Estimates for ideal, clean interfaces

Crystal & Functional & Remark & Work of separation [J m-2] \\
\hline
PbTiO$_3$ (110) [Pm$\bar{3}$m]/GaSb (110) [F$\bar{4}$3m] interface & surrogate r²SCAN+rVV10 & - & 0.5 \\
Ni$_3$Ge (100) [Pm$\bar{3}$m]/Cr (100) [Im$\bar{3}$m] interface & surrogate r²SCAN+rVV10 & - & 4.5 \\
Ba2PbO4 (001) [I4/mmm] deposited on K2PtCl4 (001) [P4/mmm] & surrogate r²SCAN+rVV10 & - & 0.4 \\
VIr$_3$ (111) [Pm$\bar{3}$m]/Si$_2$N$_2$O (110) [Cmc2$_1$] interface & surrogate r²SCAN+rVV10 & this method failed a lab check: work of separation & 2.6 \\
IrGe (011) [Pnma]/BeO (10$\bar{1}$0) [P6$_3$mc] interface & surrogate r²SCAN+rVV10 & this method failed a lab check: work of separation & 0.7 \\
Ga$_4$GeO$_8$ (001) [C2/m]/SrS (100) [Fm$\bar{3}$m] interface & surrogate r²SCAN+rVV10 & - & 0.9 \\
CoAl (110)/B-terminated aluminium diboride-type VB$_2$ (0001) & surrogate r²SCAN+rVV10 & this method has passed no lab check, and failed one on pairs that react & 4.1 \\
Ba$_2$ZnAs$_2$ (010) [Ibam]/InOF (011) [Fddd] interface & surrogate r²SCAN+rVV10 & - & 1.5 \\